Calculated results with some random noise added

| Formula | Symmetry | Case | Theory | Remark | Result |
|---|---|---|---|---|---|
| monoclinic HfO2 | - | nearest-neighbor pair of a Hf vacancy and S on the O site | approximate HSE06 | the host may rearrange around S_O–v_Hf(+4); S_O–v_Hf(0) can rearrange into a lower defect; S_O–v_Hf can rearrange into a lower defect | E(+4/0) − E_VBM 2.25 eV |
| α-Al2O3 | - | vacancy left by a missing O atom directly beside Si substituting for Al | approximate HSE06 | Si_Al–v_O(-3) can rearrange into a lower defect; Si_Al–v_O can rearrange into a lower defect | ε(-2/-3) − E_V 7.05 eV |
| 4H-SiC | - | O interstitial with a single O interstitial as its nearest neighbour | approximate HSE06 | O_i–O_i(+2) can rearrange into a lower defect | thermodynamic +2/0 level above the valence band 0.91 eV |
| HfZrO4 | Pc | substitutional W on the Hf site paired with the Sr_Hf substitutional defect at nearest-neighbour distance, an ordered alloy | approximate HSE06 | some electrons of Sr_Hf–W_Hf(-5) may be the host's own; Sr_Hf–W_Hf(-5) may not be converged | -3/-5 charge-state transition energy above the VBM 5.57 eV |